TlAlF6 [Fm-3m] by ML-DFT (r2SCAN) -> estimated direct band gap deformation potential ∂E_g,dir/∂ln V -7.02 eV
CaMn3Nb2O9 [P3c1] by ML-r2SCAN+U -> estimated direct band gap deformation potential ∂E_g,dir/∂ln V 4.38 eV
MnY2(PO4)2 [P21] by ML-r2SCAN+U -> estimated direct band gap deformation potential ∂E_g,dir/∂ln V -0.22 eV
PO2 [P2_1/m] by ML-r2SCAN+rVV10 -> estimated direct band gap deformation potential ∂E_g,dir/∂ln V 0.73 eV
CsRbSi6P10O38 [C2] by ML-DFT (r2SCAN) -> estimated direct band gap deformation potential ∂E_g,dir/∂ln V -4.38 eV
Ca3ScAs3 [R-3c] by ML-DFT (r2SCAN) -> estimated direct band gap deformation potential ∂E_g,dir/∂ln V 1.62 eV
Cu2NiSnTe2S2 [C2] by ML-r2SCAN+rVV10 -> estimated direct band gap deformation potential ∂E_g,dir/∂ln V 0.16 eV
Na2HgCl4 [Pnma] by ML-DFT (r2SCAN) -> estimated direct band gap deformation potential ∂E_g,dir/∂ln V 0.29 eV